Values estimated by a neural network for materials that may not exist (not simulated directly):

With ML-r2SCAN, we obtain for Cu as a dilute alloying solute in Ir (iridium) (space group Fm-3m, #225) a heat of solution from its element of 0.48 eV.
With ML-HSE06, we obtain for Fr₅O₆At (space group C2/m, #12) a predicted band gap of 2.18 eV.
Calculations on amorphous Hf0.5Sc0.5O1.5N0.17 on 4H-SiC with ML-r2SCAN with hybrid band edges (remark: a learned potential made the glass; this method failed a lab check) yield an electron barrier of 0.49 eV.
With ML-r2SCAN, we obtain for AlV8Ga4Co7Sb4 (space group I-42d) a shear modulus of 83 GPa.
Calculations on NbLi(010) surface (space group Cmmm, #65) with an ML model of the study of adsorption in HSE06 (starting from r2SCAN's structures) yield an adsorption energy of CO by HSE06 of -1.52 eV.
With ML-r2SCAN+U and HSE06, we obtain for MoLi₄O₅ (space group Cc, #9) a static permittivity of 12.4.
Calculations on ordered SiSe₀.₅S₁.₅ (space group P4₂/nmc, #137) with ML-r2SCAN+rVV10 yield a bulk modulus of 24.0 GPa.
Calculations on the Ni₂Si/GaN(000-1) contact with ML-r2SCAN with HSE06 band edges (remark: this method failed a lab check) yield an electron barrier of 0.82 eV.
With ML-r2SCAN+U+rVV10, we obtain for MoHfCl₈ (space group P2, #3) a mean electron mass of 7.6 electron masses.
With ML-HSE06, we obtain for Pt₁₁AsO₄₇Br (space group P1, #1) a predicted band gap of 1.79 eV.
Calculations on a-S-N-H (26 at.% N and 7 at.% H, balance S, 2.447 g/cc) with ML-r2SCAN+rVV10 (remark: a learned potential made the glass) yield a Young's modulus of 38.4 GPa.
Calculations on a Zr_Mo center in MoCu₂O₄ (space group Fddd, #70) with ML-HSE06 (remark: further charges may be stable) yield a transition level above valence band (0/-1) of 0.64 eV.
With ML-r2SCAN+rVV10 with HSE06 band edges, we obtain for scheelite-structured BaWO₄(001) with a Cr(110) overlayer an electron barrier of 1.50 eV.
Calculations on ML ZrS₂ contacted by NbSe₂ with ML-r2SCAN+rVV10 yield a unrelaxed work of separation of 0.25 J/m².
With ML-r2SCAN with HSE06 band edges, we obtain for substitutional neodymium on the indium site in LiInS2 (space group P2_1/c) (growth conditions most conducive to defect formation) (remark: further charges may be stable) a formation energy with Fermi level in mid gap of 1.09 eV.
With ML-r2SCAN+rVV10, we obtain for amorphous In31W69 (remark: a learned potential made the glass) a Young's modulus of 126 GPa.